Crystal  Space group  Case  Theory  Result
Fr1 Hf1 Li1 O4 Rb2  P-1  temperature: 300  ML-DFT (r2SCAN)  mean lattice thermal conductivity with one isotope of each element at 300 K by the Boltzmann equation in r2SCAN 0.64 W/(m K)
Ag₂BeSnS₄ (silver beryllium tin sulfide)  I-4  at 300 K  ML-DFT (r2SCAN)  isotopically pure lattice thermal conductivity 0.95 W/(m K)
LiErF₄ (lithium erbium fluoride)  P3  temperature: 300  ML-DFT (r2SCAN)  mean lattice thermal conductivity with one isotope of each element at 300 K by the Boltzmann equation in r2SCAN 3.4 W/(m K)
As1 Ca1 Li1 O4  Cmcm  temperature: 300  ML-DFT (r2SCAN)  mean lattice thermal conductivity with one isotope of each element at 300 K by the Boltzmann equation in r2SCAN 7.4 W/(m K)
Na3Sr4NpFe2O11  P-1  at 300 K  ML-r²SCAN+U  isotopically pure lattice thermal conductivity 2.10 W/(m K)
Ag2 Mg1 S4 Si1  I-42m  at 300 K  ML-DFT (r2SCAN)  isotopically pure lattice thermal conductivity 1.11 W/(m K)
Cu1 O12 Si4 Sm2  P-1  at 300 K  ML-DFT (r2SCAN)  isotopically pure lattice thermal conductivity 3.3 W/(m K)
Al3 As1 N8 Si1 Zn3  P-1  -  ML-DFT (r2SCAN)  mean lattice thermal conductivity with one isotope of each element at 300 K by the Boltzmann equation in r2SCAN 39 W/(m K)
C₁₄H₁₈Cl₃NO₂S  P2₁  -  ML-DFT (r2SCAN)  mean lattice thermal conductivity with one isotope of each element at 300 K by the Boltzmann equation in r2SCAN 1.02 W/(m K)
BaCl2  Pnma  at 300 K  ML-r²SCAN+rVV10  isotopically pure lattice thermal conductivity 1.02 W/(m K)
GaZnP₃ (gallium zinc phosphide)  Pnma  at 300 K  ML-DFT (r2SCAN)  isotopically pure lattice thermal conductivity 10.8 W/(m K)
HfSe3  P21/m  at 300 K  ML-DFT (r2SCAN)  isotopically pure lattice thermal conductivity 4.1 W/(m K)
Gd8 Si2 Te17  C2/m  at 300 K  ML-r²SCAN+rVV10  isotopically pure lattice thermal conductivity 0.83 W/(m K)
La₃InTe₆ (lanthanum indium telluride)  Cc  temperature: 300  ML-r²SCAN+rVV10  mean lattice thermal conductivity with one isotope of each element at 300 K by the Boltzmann equation in r2SCAN 0.89 W/(m K)
Fr₃MoF₆ (francium molybdenum fluoride)  Fm-3m  at 300 K  ML-r²SCAN+U  isotopically pure lattice thermal conductivity 0.75 W/(m K)
B2 S4 Sr1  P2₁/c  at 300 K  ML-r²SCAN+rVV10  isotopically pure lattice thermal conductivity 2.38 W/(m K)